Machine-learning estimates, not calculations

[ML-predicted r2SCAN+rVV10] cubic PbTe(100) on a trigonal MgCl2(0001) substrate: work of interfacial separation = 0.21 J/m^2
[ML-predicted r2SCAN+rVV10] interface between La(001) and HfO2(100) (polar orthorhombic hafnia type) (remark: this method failed a lab check: a work of adhesion's change between two substrates): work of separation (WoS) = 1.83 J/m^2
[ML-predicted r2SCAN+rVV10] tetragonal Pb2ZrTiO6(100) [perovskite (110)] on a cubic NbRuSb(100) substrate: work of interfacial separation = 1.86 J/m^2
[ML-predicted r2SCAN+rVV10] cubic RuAl(110) on a tetragonal WSi2(101) substrate: work of interfacial separation = 4.15 J/m^2
[ML-predicted r2SCAN+rVV10] tetragonal ZnGeAs2(101) on a cubic BaSnO3(110) substrate: work of interfacial separation = 0.9 J/m^2
[ML-predicted r2SCAN+rVV10] cubic PbSe(111) on a cubic K2O(111) substrate: work of interfacial separation = 0.87 J/m^2
[ML-predicted r2SCAN+rVV10] orthorhombic Sc2S3(001) on a rhombohedral RbTmO2(10-14) substrate: work of interfacial separation = 0.83 J/m^2
[ML-predicted r2SCAN+rVV10] hexagonal ScB2(11-20) on a tetragonal Mo2B(001) substrate: work of interfacial separation = 4.5 J/m^2
[ML-predicted r2SCAN+rVV10] orthorhombic Ti9Se2(010) on an orthorhombic AgCd2GaS4(100) substrate (remark: this method failed a lab check: work of separation): work of interfacial separation = 1.75 J/m^2
[ML-predicted r2SCAN+rVV10] P6/mmm YbSi2(11-21) on R3m MoS2(0001) (remark: this method failed a lab check: work of separation): work of interfacial separation = 0.89 J/m^2
[ML-predicted r2SCAN+rVV10] orthorhombic Ba2ZnBi2(110) on a rhombohedral InSe(0001) substrate: work of interfacial separation = 0.38 J/m^2
[ML-predicted r2SCAN+rVV10] hexagonal ThNi2(0001) on a cubic NdHg(111) substrate: work of interfacial separation = 3.01 J/m^2
[ML-predicted r2SCAN+rVV10] rhombohedral NaTmS2(10-14) on an orthorhombic Sb2Se3(100) substrate: work of interfacial separation = 0.31 J/m^2
[ML-predicted r2SCAN+rVV10] tetragonal Sm2O2Te(103) on a cubic BaSnO3(110) substrate: work of interfacial separation = 1.54 J/m^2
[ML-predicted r2SCAN+rVV10] rhombohedral LiPb(11-20) on a tetragonal CuAl2(110) substrate: work of interfacial separation = 1.31 J/m^2
[ML-predicted r2SCAN+rVV10] interface between Sc(0001) and CuAl2-structured Ni2B(112) (remark: this method has passed no lab check, and failed one on pairs that react): work of separation (WoS) = 4.26 J/m^2
[ML-predicted r2SCAN+rVV10] cubic CoGa(110) on a tetragonal BaSrTi2O6(100) [perovskite (110)] substrate (remark: this method failed a lab check: work of separation): work of interfacial separation = 1.09 J/m^2
[ML-predicted r2SCAN+rVV10] cubic PrHg(111) on an orthorhombic Co2Si(001) substrate: work of interfacial separation = 2.7 J/m^2
[ML-predicted r2SCAN+rVV10] interface between Cu(001) and MnP-structured PtSi(210) (remark: this method has passed no lab check, and failed one on pairs that react): work of separation (WoS) = 2.65 J/m^2
[ML-predicted r2SCAN+rVV10] I-42d CaGeN2(001) on P63mc GaN(11-20): work of interfacial separation = 2.56 J/m^2
[ML-predicted r2SCAN+rVV10] hexagonal YGa2(11-20) on a cubic ZnAl2S4(111) substrate (remark: this method failed a lab check: work of separation): work of interfacial separation = 1.51 J/m^2
[ML-predicted r2SCAN+rVV10] cubic SrPd2(111) on a TaN(11-20) [P-62m] substrate: work of interfacial separation = 2.14 J/m^2
[ML-predicted r2SCAN+rVV10] orthorhombic KO(110) on a tetragonal PtS(110) substrate: work of interfacial separation = 1.38 J/m^2
[ML-predicted r2SCAN+rVV10] rhombohedral Ti5Al2C3(0001) on a tetragonal CaZnF4(101) substrate (remark: this method failed a lab check: work of separation): work of interfacial separation = 2.95 J/m^2
[ML-predicted r2SCAN+rVV10] orthorhombic AuSn4(010) on a hexagonal Hf(0001) substrate: work of interfacial separation = 2.99 J/m^2
[ML-predicted r2SCAN+rVV10] cubic SrMg(111) on an orthorhombic TiGe2(010) substrate: work of interfacial separation = 1.72 J/m^2
[ML-predicted r2SCAN+rVV10] cubic Ag(110) on a hexagonal WSe2(0001) substrate (remark: this method failed a lab check: work of separation): work of interfacial separation = 0.78 J/m^2
[ML-predicted r2SCAN+rVV10] tetragonal IrO2(101) on a cubic ScPt(110) substrate: work of interfacial separation = 4.03 J/m^2
[ML-predicted r2SCAN+rVV10] tetragonal Gd2BiO2(001) on a cubic Cu3VS4(100) substrate (remark: this method failed a lab check: work of separation): work of interfacial separation = 2.63 J/m^2
[ML-predicted r2SCAN+rVV10] cubic Cu3VSe4(100) on a tetragonal BaTiO3(100) substrate: work of interfacial separation = 0.97 J/m^2
[ML-predicted r2SCAN+rVV10] orthorhombic PtSi(011) on a cubic AuZn(110) substrate: work of interfacial separation = 2.15 J/m^2
[ML-predicted r2SCAN+rVV10] tetragonal TaNi2(112) on a hexagonal Ru(0001) substrate: work of interfacial separation = 4.84 J/m^2